Machine-learning estimates, not calculations

crystal & symmetry & case & method & migration barrier [eV] \\
\hline
titanium dioxide (TiO$_2$) & I4$_1$/amd & Be–vacancy pair moving on the Ti sublattice, anatase, net charge -6 & estimated DFT (r2SCAN) & 1.72 \\
TiN & Fm-3m & Ta migration by the vacancy mechanism, rock-salt, on N's site, paired with a vacancy of N & ML-DFT (r2SCAN) & 3.82 \\
gallium nitride (GaN) & P6$_3$mc & Mn–vacancy pair moving on the Ga sublattice, wurtzite, singly positive & ML-DFT (r2SCAN) & 2.62 \\
SnO2 & P42/mnm & Mo migration by the interstitial mechanism, rutile, charge +4 & surrogate hybrid DFT (HSE06) & 1.48 \\
silicon (Si) & Fd$\bar{3}$m & migration of the Mn interstitial, diamond-cubic, triply positive & ML-DFT (r2SCAN) & 0.88 \\
nickel monosilicide (NiSi) & Pnma & Sn–vacancy pair moving on the Si sublattice, orthorhombic & ML-predicted DFT (r2SCAN) & 1.85 \\
yttrium fluoride (YF$_3$) & Pnma & migration of the Lu interstitial, orthorhombic, triply positive & ML-estimated hybrid DFT (HSE06) & 2.04 \\
Si3N4 & P63/m & Fe migration by the interstitial mechanism, β-phase, charge +2 & surrogate DFT (r2SCAN) & 0.35 \\
ZrO2 & P42/nmc & Cd migration by the vacancy mechanism, tetragonal, on Zr's site, paired with a vacancy of Zr, charge -6 & surrogate DFT (r2SCAN) & 2.64 \\
boron arsenide (BAs) & F$\bar{4}$3m & migration of the La interstitial, zinc-blende, singly positive & ML-predicted DFT (r2SCAN) & 1.88 \\
hafnium oxide (HfO$_2$) & P2$_1$/c & As–vacancy pair moving on the O sublattice, monoclinic, singly positive & estimated hybrid DFT (HSE06) & 2.87 \\
alumina (Al$_2$O$_3$) & R$\bar{3}$c & migration of the Mo interstitial, corundum, net charge +4 & ML-DFT (r2SCAN) & 4.01 \\
tantalum nitride (TaN) & P$\bar{6}$m2 & Be–vacancy pair moving on the N sublattice, WC-type & ML-predicted DFT (r2SCAN) & 4.31 \\
silicon carbide (SiC) & P6$_3$mc & Ni–vacancy pair moving on the C sublattice, 4H, net charge 0 & ML-estimated DFT (r2SCAN) & 4.41 \\
calcium fluoride (CaF$_2$) & Fm$\bar{3}$m & migration of the Co interstitial, fluorite-type, net charge 0 & ML-hybrid DFT (HSE06) & 0.97 \\
zinc sulfide (ZnS) & F$\bar{4}$3m & La–vacancy pair moving on the Zn sublattice, zinc-blende, singly negative & surrogate hybrid DFT (HSE06) & 1.82 \\